Estimates for ideal, clean interfaces

compound & theory & remark & work of separation [J m-2] \\
\hline
tetragonal Nb$_{5}$Ge$_{3}$(101) on top of orthorhombic MgGeN$_{2}$(010) & ML-estimated r2SCAN+rVV10 & this method failed a lab check: work of separation & 2.74 \\
Pnma PtSi(101) on P63/mcm Hf5Ge3(10-11) & ML-estimated r2SCAN+rVV10 & - & 3.32 \\
hexagonal Pt$_{2}$Ge(10$\bar{1}$0) on top of B20 PdGa(110) & ML-estimated r2SCAN+rVV10 & - & 3.11 \\
orthorhombic RuSb$_{2}$(010) on top of orthorhombic AlTaO$_{4}$(010) & ML-estimated r2SCAN+rVV10 & - & 0.4 \\
tetragonal ZrS(001) on top of TiO$_{2}$(112) (I4$_{1}$/amd) & ML-estimated r2SCAN+rVV10 & this method failed a lab check: work of separation & 0.66 \\
fcc Pd(110) on top of TaN(10$\bar{1}$0) (P$\bar{6}$m2) & ML-estimated r2SCAN+rVV10 & - & 2.66 \\
Ag(111) bonded to ZrC(110) & ML-estimated r2SCAN+rVV10 & this method has passed no lab check, and failed one on pairs that react & 2.59 \\
hexagonal PtSb(10$\bar{1}$0) on top of tetragonal SrMoO$_{4}$(001) & ML-estimated r2SCAN+rVV10 & this method failed a lab check: work of separation & 0.28 \\